Calculated results with some random noise added

1. monoclinic HfO2 (space group P21/c), F_O-S_O complex: approximate HSE06 (remark: a level of F_O–S_O may be missing) E_B (neutral) 0.43 eV